Sc2Be2CrCo4 intermetallic (No. 166) was studied in ML-r2SCAN meta-GGA, where its absorption of a small sphere in water (400 to 700 nm) equals 13 μm²/μm³. CaMg16Rh7 intermetallic (No. 156) was studied in ML-r2SCAN meta-GGA, where its absorption of a small sphere in water (400 to 700 nm) equals 21 μm²/μm³. Within ML-r2SCAN+rVV10, indium iridium telluride (InIr4Te8) (No. 216) is found to have an absorption of a small sphere in water (400 to 700 nm) of 11 μm²/μm³. Ga3Zn4 intermetallic (No. 71) was studied in ML-r2SCAN meta-GGA, where its absorption of a small sphere in water (400 to 700 nm) equals 3.3 μm²/μm³. Within ML-r2SCAN meta-GGA, Ba2Pd6SbAs (No. 166) is found to have an absorption of a small sphere in water (400 to 700 nm) of 21 μm²/μm³. Sr3Zn2Fe4Au11 intermetallic (No. 139) was studied in ML-r2SCAN meta-GGA, where its absorption of a small sphere in water (400 to 700 nm) equals 21 μm²/μm³. ScAl7Co24 intermetallic (No. 74) was studied in ML-r2SCAN meta-GGA, where its absorption of a small sphere in water (400 to 700 nm) equals 16 μm²/μm³. AsPt (No. 63) was studied in ML-r2SCAN meta-GGA, where its absorption of a small sphere in water (400 to 700 nm) equals 16 μm²/μm³.